Surrogate-model predictions

According to ML-HSE06, the Nb_Hf-Ti_Hf complex in HfO2 (Pca21) has a binding energy (positive if they attract) (Nb_Hf(+1) + Ti_Hf(+1) → Nb_Hf–Ti_Hf(+2)) of 0.04 eV.